These calculated values have been blurred a little, so none is exact

Q: What does approximate HSE06 give for the (C_O + La_Hf) complex in monoclinic HfO2 (P2_1/c) (remark: the host may rearrange around C_O–La_Hf(+5); C_O–La_Hf(+5) may not be converged; the host may rearrange around C_O(+6); C_O(+6) may not be converged)?
A: The pair binding energy for C_O•••••• + La_Hf′ -> (C_O-La_Hf)••••• (positive = bound) is 2.06 eV.

Q: What does approximate HSE06 give for the (Be_Si + Be_Si) complex in 4H-SiC (remark: Be_Si–Be_Si(0) may not be converged; Be_Si–Be_Si can rearrange into a lower defect)?
A: The pair binding energy for neutral defects (positive = bound) is 0.22 eV.